Within ML-DFT (r2SCAN), Y3Pt2Zn4 (C2/m, #12) is found to have an imaginary part of the interband dielectric function at 5 eV of 6.8.

Sc5V6Ge (Immm, #71) was studied in ML-DFT (r2SCAN), where its imaginary part of the interband dielectric function at 5 eV equals 7.3.

TmSnAs2S2 (I4mm, #107) was studied in ML-DFT (r2SCAN), where its imaginary part of the interband dielectric function at 5 eV equals 9.

Yb3EuO (Pm-3m, #221) was studied in ML-DFT (r2SCAN), where its imaginary part of the interband dielectric function at 5 eV equals 3.1.

CuSi2Sb3 (Cc, #9) was studied in ML-DFT (r2SCAN), where its imaginary part of the interband dielectric function at 5 eV equals 11.

Within ML-DFT (r2SCAN), Sr3Pd2Mn9 (Immm, #71) is found to have an imaginary part of the interband dielectric function at 5 eV of 4.7.

Sr2Zn2In3 (Cmcm, #63) was studied in ML-DFT (r2SCAN), where its imaginary part of the interband dielectric function at 5 eV equals 3.9.

LaY5Al3 (P6_3/mcm, #193) was studied in ML-DFT (r2SCAN), where its imaginary part of the interband dielectric function at 5 eV equals 6.1.